Machine-learning estimates (not simulated directly)

We ran ML-r2SCAN+U on ScGaHo2O6 (R3) (at 300 K) and found that its lattice contribution to thermal conductivity in the isotopically pure limit is 6.3 W/(m K).